Neither calculated nor measured, every value below is a machine-learned model's estimate of what the named method would find. Some random noise has been added.

The ML-estimated HSE06 defect-defect binding energy for the nearest-neighbour pair of interstitial Cr and an interstitial W atom in Ge (remark: all defects neutral) is 2.0 eV.
The ML-estimated HSE06 functional places the association energy (energy released on pairing, with all species neutral) for the 1NN complex of an interstitial Nb atom with Be substituting for Si in Si at 2.5 eV.
For a system consisting of a vacancy left by a missing Si atom as a nearest neighbour of substitutional W on the Ge site in SiGe (remark: all defects neutral), the ML-estimated HSE06 binding energy is 2.11 eV.
For reference, the ML-estimated HSE06 pairing energy (isolated neutral defects minus neutral pair, positive if bound) for substitutional Zr on the Si site paired with a single Y atom replacing Ge at nearest-neighbour distance in SiGe, ordered as zinc blende (the real alloy is random) is 2.47 eV.
Method: ML-estimated HSE06; property: association energy (energy released on pairing, with all species neutral); structure: substitutional Li on the Ge site paired with Hf occupying one Si site at nearest-neighbour distance in SiGe, ordered as zinc blende (the real alloy is random); value: about 2.7 eV.
If you need the trap binding energy (last interstitial only, all species neutral, positive if trapped) for a vacancy whose nearest neighbours include one C in Ge after capturing H at an interstitial site, ML-estimated HSE06 gives 3.4 eV.
For SiGe, ordered as zinc blende (the real alloy is random) with one Au atom in an interstitial position sitting right next to the Ag-on-Ge substitution (remark: all defects neutral), the ML-estimated HSE06 defect-defect binding energy is 2.26 eV.
The ML-estimated HSE06 data give the neutral-state binding energy for Cu at a site normally held by Ge and N occupying one Ge site side by side in Ge (Fd-3m) as 0.95 eV.
This section concerns a vacancy decorated with four In on adjacent substitutional sites in silicon after capturing an extra Cl atom between lattice sites (remark: all defects neutral), whose interstitial-to-cluster binding energy in ML-estimated HSE06 is 3.57 eV.
Estimated binding energy (drop in energy from two distant neutral defects to one neutral pair) for the 1NN complex of H at an interstitial site with one Na atom in place of a host Ge atom in SiGe, ordered as zinc blende (the real alloy is random) (ML-estimated HSE06): 2.2 eV.
With ML-estimated HSE06, the neutral-pair binding energy for substitutional Co on the Si site as a nearest neighbour of the O_Ge substitutional defect in SiGe (F-43m) is 1.7 eV.
We consider silicon containing a single Sc interstitial attached to a vacancy with four Mg on neighbouring lattice sites, for which the ML-estimated HSE06 attachment energy (one extra neutral interstitial joining a neutral cluster, positive if bound) is 2.7 eV.
ML-estimated HSE06 puts the binding energy (cost of moving the two defects far apart, all species neutral) for a complex of F at an interstitial site and Pt at a site normally held by Si at nearest-neighbour separation in silicon at 1.10 eV.
For the association energy (energy released on pairing, with all species neutral) of the nearest-neighbour pair of the Nb-on-Ge substitution and In at a site normally held by Ge in SiGe, ordered as zinc blende (the real alloy is random), ML-estimated HSE06 yields 1.3 eV.
When a vacant site bordered by two N and one In in substitutional positions in silicon is treated with ML-estimated HSE06, the total association energy (energy released when the vacancy and all dopants come together, all species neutral) is 6.6 eV.
This section concerns the nearest-neighbour pair of the Pd_i defect and the S-on-Si substitution in silicon, whose pair binding strength (energy by which the neutral pair lies below its separate neutral constituents) in ML-estimated HSE06 is 0.8 eV.
Note on Mn at an interstitial site with one O atom in an interstitial position as its nearest neighbour in germanium: binding energy (cost of moving the two defects far apart, all species neutral) with ML-estimated HSE06 is about 0.5 eV.
Entry for the Ni_Ge substitutional defect and one B atom in place of a host Ge atom in adjacent positions in the SiGe, ordered as zinc blende (the real alloy is random) lattice: ML-estimated HSE06 binding energy (separated minus paired, all defects neutral) = -0.1 eV.
